Mo3Ge on AlN(0001) | ML-r²SCAN | interface energy 2.55 J/m²
film of ScPt<sub>3</sub> on GaN(10-10) | ML-r²SCAN | interface energy 1.15 J/m²
Zn on AlGaAs2(110) | ML-r²SCAN | interface energy 0.70 J/m²
film of ScCo on GaN(0001) | ML-r²SCAN | interface energy 0.81 J/m²